Machine-learning estimates, not calculations

Interstitially diffusing Mo with charge 0 in GaN in P63mc (wurtzite) was studied in surrogate r2SCAN, where its hopping barrier for long-range diffusion equals 1.48 eV.
Within ML-HSE06, Li on Hf's site next to Sr on Hf's site in polar orthorhombic HfO2 (remark: shallow levels aren't counted) is found to have a depth of the -2/-3 level below the CBM of 4.39 eV.
The Ga_N substitutional defect immediately neighbouring one Te atom in place of a host N atom in β-Si3N4 was studied in ML-predicted HSE06 (remark: shallow levels aren't counted), where its energy of the +1/0 transition above the valence band top equals 3.54 eV.
A complex of the Ag_Si substitutional defect and one Ge atom in place of a host C atom at nearest-neighbour separation in 4H-SiC in P63mc was studied in estimated HSE06 (remark: shallow levels aren't counted), where its thermodynamic charge transition level (-1/-2) from the valence band equals 2.04 eV.
C on O's site next to interstitial F in β-Ga2O3 was studied in surrogate HSE06 (remark: shallow levels aren't counted), where its transition level above valence band (+3/+1) equals 2.48 eV.
Ga occupying one In site and the Sn-on-In substitution on neighbouring sites in zinc-blende InP was studied in ML-HSE06, where its binding energy for E_F pinned at the conduction band's bottom equals 0 eV.
Migration of interstitial Ta in CaF2 in Fm-3m (fluorite-type, charge +3) was studied in ML-predicted r2SCAN, where its hopping barrier for long-range diffusion equals 2.16 eV.
The 1NN complex of Co at an interstitial site with a single Se vacancy in zinc-blende ZnSe was studied in ML-HSE06 (remark: shallow levels aren't counted), where its +3/+1 thermodynamic level (from VBM) equals 0.73 eV.
Within ML-HSE06, Co in interstitial configuration [+2] in Si (diamond-cubic) is found to have a migration barrier of 0.65 eV.
Within ML-estimated HSE06, the Co interstitial next to N at an interstitial site in bulk 2H-MoS2 (remark: shallow levels aren't counted) is found to have an energy of the +2/+1 transition below the conduction band bottom of 1.33 eV.
Within surrogate HSE06, F on N's site next to Nb on B's site in BN in F-43m is found to have an energy gain upon F_N(0) + Nb_B(0) → F_N–Nb_B(0) of 3 eV.
Ga replacing a Si atom next to substitutional Nb on the Si sublattice in alpha-quartz SiO2 in P3221 was studied in ML-predicted HSE06, where its complex binding energy for total charge -2 equals -0.74 eV.
Within surrogate HSE06, the As-on-N substitution with one Sc atom in place of a host Al atom as its nearest neighbour in wurtzite AlN in P63mc is found to have a binding energy (positive if they attract) (between neutral defects) of -0.05 eV.
One La atom in place of a host Al atom adjacent to Fe on the Al sublattice in α-Al2O3 in R-3c was studied in ML-HSE06, where its equilibrium binding energy at mid-gap equals 0.31 eV.
The Li_Zr-Na_i complex in baddeleyite (ZrO2) was studied in ML-estimated HSE06, where its binding energy when E_F lies at the host's own trapped hole's level equals 0.34 eV.
The nearest-neighbour configuration of Re occupying one Mg site and one Sc atom in place of a host Mg atom in periclase (MgO) was studied in surrogate HSE06, where its association energy for Re_Mg(-1) + Sc_Mg(0) + e⁻ → Re_Mg–Sc_Mg(-2) equals 0.84 eV.
Ge migration by the interstitial mechanism in In2O3 in Ia-3 (bixbyite, charge +4) was studied in ML-predicted r2SCAN, where its energy barrier for diffusion (excluding formation) equals 1.34 eV.
A Re atom occupying a Sn site next to a S atom occupying an O site in rutile SnO2 was studied in ML-predicted HSE06, where its binding energy for E_F pinned at the conduction band's bottom equals 0.23 eV.
Within estimated HSE06, the first-neighbour pair formed by Ca on the Zn sublattice and an empty Te lattice site in zinc-blende ZnTe is found to have a binding energy (positive if they attract) (Fermi level at the valence band's top) of 0.4 eV.
W atom at an interstitial site in the +2 charge state in GaP (zinc-blende) was studied in ML-predicted r2SCAN, where its migration barrier equals 1.19 eV.
Li on Zr's site next to Mg on Hf's site in HfZrO4 in Pc (an ordered alloy) was studied in ML-predicted HSE06, where its pair binding energy (Li_Zr(0) + Mg_Hf(+1) → Li_Zr–Mg_Hf(+1)) equals 1.45 eV.
P_Zr–V_Zr pair in ZrN (rock-salt) was studied in estimated r2SCAN, where its energy barrier for diffusion (excluding formation) equals 2.91 eV.
Within ML-estimated r2SCAN, P on interstitial sites in the +5 charge state in BeO (wurtzite) is found to have a diffusion barrier of 3.57 eV.
Ni at an interstitial site in the first coordination shell of substitutional Cl on the C site in C in Fd-3m was studied in surrogate HSE06 (remark: shallow levels aren't counted), where its distance of the 0/-1 level below the conduction band equals 1.27 eV.
Within ML-estimated HSE06, F substituting for As paired with the V_As defect at nearest-neighbour distance in zinc-blende GaAs is found to have a binding energy (positive if they attract) (Fermi level at the conduction band's bottom) of 0.86 eV.
The V_Ti-Li_i complex in tetragonal SrTiO3 was studied in estimated HSE06, where its fixed-charge binding energy for v_Ti(0) + Li_i(+1) → v_Ti–Li_i(+1) equals 0.9 eV.
Within ML-predicted HSE06, a nearest-neighbor pair of a Mn interstitial and a Ni_Hf substitution in HfSiO4 in I41/amd is found to have a binding energy for E_F pinned at the valence band's top of 0.94 eV.
Within ML-predicted r2SCAN, boron hopping via vacancies in W in Im-3m (bcc, on W's site, paired with a vacancy of W) is found to have a migration barrier of 1.79 eV.
Within estimated HSE06, the N_i-Na_i complex in zircon, ZrSiO4 is found to have a binding energy in the neutral charge state of 4.02 eV.
Fe on the Sn sublattice immediately neighbouring substitutional Fe on the Sn site in alpha-SnO in P4/nmm was studied in ML-HSE06, where its binding energy of the complex formed via Fe_Sn(+1) + Fe_Sn(+1) → Fe_Sn–Fe_Sn(+2) equals 0.07 eV.
Within ML-estimated HSE06, the 1NN complex of substitutional Ba on the Al site with an extra O atom between lattice sites in zinc-blende AlAs is found to have a charge-conserving binding energy for Ba_Al(-1) + O_i(0) → Ba_Al–O_i(-1) of 0.36 eV.
O substituting for S paired with a Cr interstitial in 2H-WS2 was studied in surrogate HSE06, where its binding energy (positive if they attract) (O_S(0) + Cr_i(+2) → O_S–Cr_i(+2)) equals 0.05 eV.